In place of calculations or measurements, all entries below give a machine-learned model's estimate of what the named method would yield. Some random noise has been added.

The short answer is that the ML-predicted r2SCAN segregation energy per dopant atom for the Zn_i defect at the Hf5Si3/SiGe(110) interface (remark: an idealized interface) is -1.7 eV.
Our ML-predicted r2SCAN estimate of the interfacial segregation energy (energy at the preferred interface site, taking the semiconductor interior as zero) for interstitial Zr at the interface between NiZn and Si(001) (remark: an idealized interface) is about -2.38 eV.
For a layer of Cu(111) on a substrate of Ta-ended tungsten carbide-type TaN(0001) with H at 7.7 atoms per nm² sandwiched between them (remark: not checked against measurements), the ML-predicted r2SCAN relaxed work of adhesion is 2.8 J/m2.
We consider the first-neighbour pair formed by one Cl atom in an interstitial position and substitutional Zr on the Ge site in Ge (Fd-3m), for which the ML-predicted HSE06 neutral-state binding energy is 2.3 eV.
With exchange and correlation described by ML-predicted HSE06, the neutral-pair binding energy for the Pd-on-Si substitution immediately neighbouring P substituting for N in β-Si3N4 is 3.1 eV.
